This document contains no calculations or measurements, only machine-learned estimates of what each named method would give. Some random noise has been added.

Our estimated r²SCAN+rVV10 estimate of the work of separation (relaxed, with the impurity staying on whichever surface gives the lower energy) for a layer of Pt(001) on a substrate of thortveitite-type Y₂Si₂O₇(110) with 0.60 ML of H sandwiched between them (remark: this method failed a lab check: a work of adhesion's change between two substrates) is 1.0 J m-2.
In the estimated r2SCAN meta-GGA description of Ru(0001) in contact with Si₃N₄(101̄0) (β-silicon nitride type) across an interface containing C at 4.5 atoms per nm² (remark: not checked against measurements), the relaxed separation energy per unit area is 1.95 J m-2.
Q: What is the estimated r²SCAN+rVV10 interfacial work of separation for Sb(0001) bonded to S-terminated 211 MAX-type Ti₂SC(0001) with an amount of H equivalent to 1.43 ML in between (remark: this method has passed no lab check, and failed one on pairs that react)? A: 0.3 J m-2.
The predicted impurity-modified work of separation for the TiN(001)/bixbyite-type Y₂O₃(110) stack with O at an areal density of 10.1 nm^-2 between the layers (remark: not checked against measurements), using estimated r2SCAN meta-GGA, is 1.02 J m-2.
Estimated r2SCAN meta-GGA interfacial work of separation for the Co(0001)/fluorite-type CaF₂(111) stack with 9.2e14 atoms/cm² of O between the layers (remark: not checked against measurements): 0.06 J m-2.
Within estimated r²SCAN+rVV10, the relaxed work of separation (cost per unit area of detaching the film, with the impurity on the more favourable face) for In(101) on Nb-terminated 211 MAX-type Nb₂AlC(0001) with 4.0 C atoms per square nanometre between them (remark: this method has passed no lab check, and failed one on pairs that react) comes to about 2.51 J m-2.
Evaluating the relaxed work of separation (cost per unit area of detaching the film, with the impurity on the more favourable face) for a film of CuPd(110) on Sr-terminated cubic perovskite-type SrVO₃(001) with a sheet density of 2.7e14 N atoms per cm² at the interface (remark: this method has passed no lab check, and failed one on pairs that react) with estimated r²SCAN+rVV10 gives 1.3 J m-2.
Here the work of adhesion (energy per area to part the interface into relaxed surfaces, leaving the impurity where the energy is lower) for the Be(0001)/Ti-terminated aluminium diboride-type TiB₂(0001) boundary decorated with F at a dose of 1.4e15 cm^-2 (remark: this method has passed no lab check, and failed one on pairs that react) is given by estimated r²SCAN+rVV10 as 0.8 J m-2.
Based on estimated r2SCAN meta-GGA, the work of adhesion (energy per area to part the interface into relaxed surfaces, leaving the impurity where the energy is lower) for the Ni(001)/HfO₂(001) (baddeleyite type) junction incorporating S at a dose of 1.3e15 cm^-2 (remark: not checked against measurements) is estimated at 0.1 J m-2.
The table lists the estimated r2SCAN meta-GGA work of adhesion (energy per area to part the interface into relaxed surfaces, leaving the impurity where the energy is lower) for a film of Cu(001) on Ti-terminated aluminium diboride-type TiB₂(0001) with N at 1/2 monolayer coverage at the interface (remark: not checked against measurements) as about 2.09 J m-2.
Note that the estimated r2SCAN meta-GGA relaxed separation work for the Nb(110)/wurtzite-type GaN(101̄0) interface with 6.1e14 F atoms per square centimetre (remark: not checked against measurements) is 1.0 J m-2.
The estimated r2SCAN meta-GGA functional places the impurity-modified work of separation for In(101) bonded to Al₂O₃(0001) (corundum type) with a sheet density of 8.9e14 F atoms per cm² in between (remark: not checked against measurements) at 1.4 J m-2.
For Pd(111)/HfO₂(111) (baddeleyite type) with 0.27 ML of C between film and substrate (remark: this method failed a lab check: a work of adhesion's change between two substrates), the relaxed separation energy per unit area at the estimated r²SCAN+rVV10 level of theory is 1.12 J m-2.
We report the estimated r2SCAN meta-GGA relaxed film-substrate work of separation for B-terminated rhenium diboride-type ReB₂(0001) coated with Au(111), with 2.0 atoms of H per square nanometre at the boundary (remark: not checked against measurements) as about 0.6 J m-2.
Note on the Sn(100)/C49-type HfSi₂(111) junction incorporating an amount of Ti equivalent to 0.58 ML (remark: not checked against measurements): interfacial work of separation (both surfaces relaxed, impurity retained by the one that binds it more strongly) with estimated r2SCAN meta-GGA is about 2.3 J m-2.
The estimated r2SCAN meta-GGA value of the impurity-modified work of separation for the interface between Al(111) and rock salt-type LiF(001) containing an amount of C equivalent to 0.92 ML (remark: not checked against measurements) is 0.09 J m-2.
The estimated r2SCAN meta-GGA value of the relaxed work of separation for a layer of Cr(110) on a substrate of B-type pentoxide-type Ta₂O₅(111) with 2.0 atoms of B per square nanometre sandwiched between them (remark: not checked against measurements) is 1.5 J m-2.
Note that the estimated r²SCAN+rVV10 impurity-modified work of separation for the Mg(0001)/bixbyite-type Sc₂O₃(110) junction incorporating Zr at a dose of 2.2e14 cm^-2 (remark: this method failed a lab check: a work of adhesion's change between two substrates) is 1.3 J m-2.
